Machine-learning estimates:

Q: What does an ML model of the study of adsorption in HSE06 (starting from r²SCAN's structures) give for the Ca3ZnO4 (111) surface (Pm-3m)?
A: The energy of adsorption of OH from the Heyd–Scuseria–Ernzerhof (HSE06) functional is 0.54 eV.

Task: estimate the ML-DFT (r2SCAN) result for the KAl5S8 (131) surface (C2/m).
Answer: valence band maximum below the vacuum level 5.95 eV

Q: What does ML-DFT (r2SCAN) give for V_{Ba}[0] in BaRhSnGe (P4/nmm) (Ba-rich)?
A: The formation enthalpy is 3.00 eV.

Task: estimate the ML-r²SCAN with HSE06 band edges result for O_{P} in GaP (gallium monophosphide) (P63mc) (remark: further charges may be stable).
Answer: acceptor ionization energy (0/-1) 1.36 eV

Q: What does ML-r²SCAN+rVV10 give for a two-layer NaW2O2Br6 slab (remark: this method failed a lab check)?
A: The interlayer separation energy is 0.242 J/m^2.

Q: What does ML-DFT (r2SCAN) give for amorphous B51Sr23Au15Si11 (remark: a learned potential made the glass)?
A: The density ρ is 5.58 g/cm^3.

Task: estimate the ML-DFT (r2SCAN) result for V_{O}[0] in SrO2 (strontium dioxide) (Pa-3) (O-rich).
Answer: formation enthalpy 0.73 eV

Task: estimate the ML-DFT (r2SCAN) result for the TaVN2 (20-21) surface (P-6m2).
Answer: E_vac − EF 3.83 eV

Task: estimate the ML-PBE0 result for V_{O} in TiO2 (titanium(IV) oxide) (P21/c) (remark: further charges may be stable).
Answer: acceptor ionization energy (0/-1) 3.64 eV

Task: estimate the ML-DFT (r2SCAN) result for Ta21Zn8W3 (C2/c).
Answer: plasma energy 2.31 eV

Task: estimate the ML-r²SCAN+rVV10 result for amorphous Te33Sb27As24Ge16 (remark: a learned potential made the glass).
Answer: E 27.0 GPa

Q: What does ML-HSE06 with spin–orbit coupling give for a ZnO/In0.25Al0.6875Ga0.0625N heterostructure on ZnO(10−10) (remark: this method failed a lab check)?
A: The conduction band lineup (In0.25Al0.6875Ga0.0625N measured from ZnO) is 0.38 eV.

Task: estimate the ML-DFT (r2SCAN) result for the dilute limit of Ni doping in Y (yttrium) (P63/mmc).
Answer: heat of solution with respect to the pure elemental solute 0.48 eV

Task: estimate the ML-r²SCAN with HSE06 band edges result for LaSi deposited on AlN(000-1) (remark: this method failed a lab check).
Answer: n-type SBH 2.71 eV

Q: What does ML-r²SCAN+rVV10 give for amorphous Se57In28Ge15 (remark: a learned potential made the glass)?
A: The energy of formation is -0.43 eV atom⁻¹.

Q: What does ML-DFT (r2SCAN) give for Ni2GaZn (P21)?
A: The elastic shear modulus is 55 GPa.